Estimated by a model fitted to DFT

Formula	Method	Remark	Work of separation [J/m²]
trigonal CaMg2N2 (0001) on top of orthorhombic CsCuO (010)	ML-estimated r2SCAN+rVV10	-	0.54
tetragonal NbPd3 (112) on top of rhombohedral Bi (01-12)	ML-estimated r2SCAN+rVV10	-	2.18
orthorhombic InS (100) on top of cubic GaAs (110)	ML-estimated r2SCAN+rVV10	-	0.78
RuAl (110) on a rhombohedral perovskite-type LaAlO3 (11−20) substrate	ML-estimated r2SCAN+rVV10	this method failed a lab check: a work of adhesion's change between two substrates	1.69
Fe (110) on an Al2O3 (100) (β-gallia type) substrate	ML-estimated r2SCAN+rVV10	this method failed a lab check: a work of adhesion's change between two substrates	1.01
hexagonal ZrB2 (10-11) on top of trigonal Ag2F (10-10)	ML-estimated r2SCAN+rVV10	-	2.55
Be (0001) on a FeB-type TiSi (110) substrate	ML-estimated r2SCAN+rVV10	this method has passed no lab check, and failed one on pairs that react	2.46
trigonal Sc2C (0001) on top of tetragonal TiAl (101)	ML-estimated r2SCAN+rVV10	-	3.05